Surrogate-model predictions

formula  space group  system  functional  migration barrier [eV]
magnesium oxide MgO  -  migration of the Cl interstitial, q=+1  ML-predicted DFT-HSE06  1.74
YOF  R-3m  Hf migration by the vacancy mechanism, rhombohedral, on Y's site, paired with a vacancy of Y, charge -2  surrogate DFT-r2SCAN  3.32
gallium phosphide GaP  -  migration of the Hf interstitial, q=0  estimated DFT-r2SCAN  1.68
aluminum nitride AlN  -  migration of the I interstitial, q=+3  estimated DFT-r2SCAN  1.81
TiN  Fm-3m  Ta migration by the vacancy mechanism, rock-salt, on N's site, paired with a vacancy of N  ML-estimated DFT-r2SCAN  3.84
cadmium telluride CdTe  -  migration of the vanadium interstitial, q=+2  ML-DFT-r2SCAN  0.81
ZnS  F-43m  W migration by the interstitial mechanism, zinc-blende, charge +4  ML-predicted DFT-r2SCAN  1.47
rutile TiO2  -  migration of the Co interstitial, q=+1  estimated DFT-HSE06  0.88
zinc telluride ZnTe  -  migration of the In interstitial, q=+3  ML-DFT-HSE06  1.22
tetragonal ZrO2  -  migration of the W interstitial, q=+2  ML-predicted DFT-HSE06  2.15
Al2O3  R-3c  Co migration by the interstitial mechanism, corundum, charge +2  ML-predicted DFT-r2SCAN  3.22
bulk 2H-WSe2  -  migration of the Ru interstitial, q=0  estimated DFT-r2SCAN  1.4
3C-SiC  -  Vac_Si-mediated Sn_Si diffusion, q=-2  ML-estimated DFT-r2SCAN  3.71
ordered zinc-blende SiGe  -  migration of the Br interstitial, q=+3  surrogate DFT-r2SCAN  1.8
zinc oxide ZnO  -  migration of the Co interstitial, q=+3  surrogate DFT-r2SCAN  1.06
tetragonal SnO  -  migration of the Mn interstitial, q=+3  surrogate DFT-r2SCAN  0.73